# Machine-learning estimates for possibly hypothetical materials (not simulated directly)

We ran ML-DD-RSH-CAM with spin-orbit coupling on C21H21OP in R3 and found that its estimated bandgap is 6.57 eV. When a Pr3Ce(10-10) slab in P6_3/mmc, hexagonal is calculated with ML-r²SCAN+rVV10, the WF is 3.15 eV. We ran an ML model of a dielectric-dependent hybrid + SOC on Na0.5Ag0.5NbO3/BaTiO3 on BaTiO3(001) (remark: this method failed a lab check) and found that its VBM of the first layer relative to the second layer is 0.31 eV. When Li8Te2O9 in P-1, triclinic is calculated with ML-r²SCAN0 (remark: without LO-TO splitting), the highest Γ-point phonon frequency is 791 cm⁻¹. We ran ML-HSEsol on Ag16PbCd8Sn7Se24S8 in Cm, monoclinic and found that its estimated bandgap is 0.72 eV. When an alpha-Li5AlO4(001) slab is calculated with ML-DFT (r2SCAN), the OOH adsorption energy (r2SCAN) is 3.53 eV. When SrB2O4 in P6_3, hexagonal is calculated with ML-DFT (r2SCAN), the hole mass is 6.3 m_0. When tetragonal Ag2BaGeS4 (001)/cubic AlAs (110) is calculated with ML-r²SCAN+rVV10 with HSE06 band edges, the VBM of the film relative to the substrate is -0.11 eV.